Machine-learning estimates:

Calculations on Ba3Y2WO9 in P-3m1 with ML-r2SCAN yield a bulk modulus B of 132 GPa.

Calculations on triclinic Co<sub>3</sub>Ga<sub>3</sub>Ni<sub>22</sub>Ru<sub>2</sub> in P-1 with ML-r2SCAN yield a bulk modulus B of 215 GPa.

Calculations on Bi2CdMnO6 in R3 with ML-r2SCAN+U yield a bulk modulus B of 109 GPa.

Calculations on MgCoSiO4 in P-1 with ML-r2SCAN+rVV10 yield a bulk modulus B of 139 GPa.